Machine-learning estimates, not calculations

Crystal; Method; Remark; Result
fcc Al(111) covered by tetragonal TiAl(001); ML-predicted r2SCAN+rVV10; -; work of separation (WoS) 3.94 J/m2
P6/mmm ScB2(10-11) on I4/mmm MoSi2(001); ML-predicted r2SCAN+rVV10; -; work of separation (WoS) 3.13 J/m2
tetragonal Na2HgO2(001) covered by AlB2-type ThNi2(0001); ML-predicted r2SCAN+rVV10; this method failed a lab check: work of separation; work of separation (WoS) 4.57 J/m2
antifluorite Ir2P(100) covered by marcasite-type CuSe2(101); ML-predicted r2SCAN+rVV10; -; work of separation (WoS) 2.96 J/m2
Pb(001) on LiTaO3(11−20) (lithium niobate structure); ML-predicted r2SCAN+rVV10; this method failed a lab check: a work of adhesion's change between two substrates; interfacial cleavage energy 0.45 J/m2
hexagonal NaO(10-10) covered by CsCl-type YbIn(110); ML-predicted r2SCAN+rVV10; this method failed a lab check: work of separation; work of separation (WoS) 1.45 J/m2
orthorhombic Ir3Si4(100) covered by L10 MnPt(110); ML-predicted r2SCAN+rVV10; -; work of separation (WoS) 3.46 J/m2
I4/mmm ZrAl3(001) on P21/c ZnAs2(100); ML-predicted r2SCAN+rVV10; this method failed a lab check: work of separation; work of separation (WoS) 1.32 J/m2
α-Ti3SiC2(0001) covered by tetragonal WSi2(001); ML-predicted r2SCAN+rVV10; -; work of separation (WoS) 4.72 J/m2
trigonal TiTe2(0001) covered by α-MoGe2(101); ML-predicted r2SCAN+rVV10; -; work of separation (WoS) 0.93 J/m2
cubic LiZn(100) covered by monoclinic CuAl(11-2); ML-predicted r2SCAN+rVV10; -; work of separation (WoS) 2.03 J/m2
cubic Lu2Ti2O7(100) covered by cubic ScS(100); ML-predicted r2SCAN+rVV10; this method failed a lab check: work of separation; work of separation (WoS) 1.38 J/m2
fcc Th(100) covered by hexagonal YCu5(11-21); ML-predicted r2SCAN+rVV10; -; work of separation (WoS) 2.6 J/m2
tetragonal Ti2N(110) covered by α-Ti2Se(100); ML-predicted r2SCAN+rVV10; -; work of separation (WoS) 3.46 J/m2
P4/mmm MnPt(110) on Pmmn Ag3Sn(001); ML-predicted r2SCAN+rVV10; -; work of separation (WoS) 2.42 J/m2
tetragonal PtS(101) covered by cubic BeSe(100); ML-predicted r2SCAN+rVV10; -; work of separation (WoS) 1.08 J/m2
Nb2C(0001) (anti-CdI2 structure)–Y(0001) interface; ML-predicted r2SCAN+rVV10; this method has passed no lab check, and failed one on pairs that react; interfacial cleavage energy 3.43 J/m2
cubic AlAs(110) covered by monoclinic Pt3Si(10-1); ML-predicted r2SCAN+rVV10; this method failed a lab check: work of separation; work of separation (WoS) 2.05 J/m2
α-B6O(0001) covered by cubic LuRh2(111); ML-predicted r2SCAN+rVV10; this method failed a lab check: work of separation; work of separation (WoS) 4.53 J/m2
Fd-3m TiW(111) [bcc (111)] on I4/mmm WSi2(001); ML-predicted r2SCAN+rVV10; -; work of separation (WoS) 4.72 J/m2
ZrO2(210) (polar orthorhombic hafnia structure)–W(110) interface; ML-predicted r2SCAN+rVV10; this method failed a lab check: a work of adhesion's change between two substrates; interfacial cleavage energy 1.81 J/m2
CrB-type NiB(110) covered by β-Ta2N(10-10); ML-predicted r2SCAN+rVV10; -; work of separation (WoS) 3.7 J/m2
P63/mmc Os(10-11) on Pnma Ni2Si(100); ML-predicted r2SCAN+rVV10; -; work of separation (WoS) 4.74 J/m2
Li3PO4(010) (lithiophosphate structure)–V(110) interface; ML-predicted r2SCAN+rVV10; this method failed a lab check: a work of adhesion's change between two substrates; interfacial cleavage energy 0.97 J/m2
CrB-type TaB(001) covered by rhombohedral SrSn2As2(0001); ML-predicted r2SCAN+rVV10; -; work of separation (WoS) 1.88 J/m2
orthorhombic InOF(011) covered by rock-salt HgPo(100); ML-predicted r2SCAN+rVV10; this method failed a lab check: work of separation; work of separation (WoS) 0.46 J/m2
cubic TiN(100) covered by tetragonal W2B(211); ML-predicted r2SCAN+rVV10; -; work of separation (WoS) 2.65 J/m2
B2 PrMg(110) covered by cubic Co2MnSi(110); ML-predicted r2SCAN+rVV10; -; work of separation (WoS) 3.09 J/m2
InSe(0001) (P-6m2) covered by tetragonal Ti2N(111); ML-predicted r2SCAN+rVV10; this method failed a lab check: work of separation; work of separation (WoS) 2.13 J/m2
rhombohedral MoB2(10-11) covered by rhombohedral Ni3C(10-14); ML-predicted r2SCAN+rVV10; -; work of separation (WoS) 4.77 J/m2
Pmc21 ScAlN2(010) [wurtzite (10-10)] on Pnma NdGaO3(001); ML-predicted r2SCAN+rVV10; -; work of separation (WoS) 1.94 J/m2
tetragonal Cr5B3(001) covered by bcc Li(100); ML-predicted r2SCAN+rVV10; -; work of separation (WoS) 2.55 J/m2